Surrogate-model predictions

Nd(0001) [P6₃/mmc] with a ZrTe(101̄0) [P6̄m2] overlayer by estimated r²SCAN+rVV10 → interface separation energy 1.6 J m-2
AlGaN₂(100) [Pmc2₁] [wurtzite (11-20)] with an AgCoO₂(0001) [P6₃/mmc] overlayer by estimated r²SCAN+rVV10 → interface separation energy 1.8 J m-2
Pb(111)/Ca-terminated CaSnO₃(010) by estimated r²SCAN+rVV10 (remark: this method failed a lab check: a work of adhesion's change between two substrates) → work of interfacial separation per unit area 0.5 J m-2
Fm-3m Al(111) on Fm-3m Fe3Si(100) by estimated r²SCAN+rVV10 → interface separation energy 3.6 J m-2
YN(100) [Fm3̄m] with a Pd₄Se(001) [P4̄2₁c] overlayer by estimated r²SCAN+rVV10 (remark: this method failed a lab check: work of separation) → interface separation energy 2.3 J m-2
OsAl₂(001) [I4/mmm] with a BP(110) [F4̄3m] overlayer by estimated r²SCAN+rVV10 → interface separation energy 2.2 J m-2
Sr₃SnO(110) [Pm3̄m] with an Au(100) [Fm3̄m] overlayer by estimated r²SCAN+rVV10 → interface separation energy 1.8 J m-2
RbPrSe₂(0001) [R3̄m] with a Nd₂O₂Se(0001) [P3̄m1] overlayer by estimated r²SCAN+rVV10 → interface separation energy 0.2 J m-2
In(101) on Li3PO4(110) (lithiophosphate structure) by estimated r²SCAN+rVV10 (remark: this method failed a lab check: a work of adhesion's change between two substrates) → work of interfacial separation per unit area 0.3 J m-2
YPtSb(110) [F4̄3m] with a Hf₅Te₄(100) [I4/m] overlayer by estimated r²SCAN+rVV10 (remark: this method failed a lab check: work of separation) → interface separation energy 1.2 J m-2
Mo(110) [Im3̄m] with an AuSn₄(010) [Ccce] overlayer by estimated r²SCAN+rVV10 → interface separation energy 3 J m-2
Ni(111) on Mo-ended SrMoO3(001) (cubic perovskite structure) by estimated r²SCAN+rVV10 (remark: this method has passed no lab check, and failed one on pairs that react) → work of interfacial separation per unit area 2.5 J m-2